Predictions of a model fitted to DFT (not calculations):

compound & space group & system & functional & remark & result \\
\hline
Y3ScO6 & Ia-3 & Zr on Y's site & ML-DD-RSH-CAM & further charges may be stable & donor ionization energy (0/+) 0.9 eV \\
Ni$_{3}$Hf$_{2}$Au$_{2}$ & R$\bar{3}$m & - & ML-DFT-r2SCAN & - & zero-point energy (ZPE) 25 meV per atom \\
ZrScTe$_{2}$ & F$\bar{4}$3m & - & ML-r2SCAN+rVV10 & - & cell volume per atom 25 Å³/atom \\
SrSn(BO3)2 & R-3 & - & ML-DFT-r2SCAN & - & r2SCAN band gap without spin-orbit coupling 4.7 eV \\
BaTiAl$_{6}$Ag$_{5}$ & P6$_{3}$/mmc & - & ML-DFT-r2SCAN & - & DOS(E$_{F}$) 0.36 per eV per atom \\
SnBi & P6$_{3}$/mmc & - & ML-r2SCAN+rVV10 & - & density of states at the Fermi energy including spin-orbit interaction 0.48 per eV per atom \\
C$_{6}$H$_{6}$CdN$_{4}$ & P$\bar{1}$ & - & ML-r2SCAN + SOC & - & CB spin splitting 0 meV \\
LiLu(CO$_{3}$)$_{2}$ & R$\bar{3}$ & temp. 300 K & ML-DFT-r2SCAN & - & 50% thermal conductivity accumulation frequency 59 cm-1 \\
Co3Cu & Imm2 & - & ML-DFT-r2SCAN & - & relative change in magnetic moment per unit volumetric strain, (dM/M)/(dV/V) 0.5 \\
TiRhPdMn & I$\bar{4}$m2 & - & ML-DFT-r2SCAN & - & λ at the reflectance dip 499 nm \\
HoYZn$_{2}$As$_{2}$O$_{2}$ & P4mm & - & ML-DFT-r2SCAN & - & hole effective mass m$_{h}$* in the (001) plane 0.28 m_0 \\
In(110) [I4/mmm] on top of LiO(10$\bar{1}$0) [P6$_{3}$/mmc] & - & - & ML-r2SCAN+rVV10 & - & smallest cross-interface atomic separation 2.2 Å \\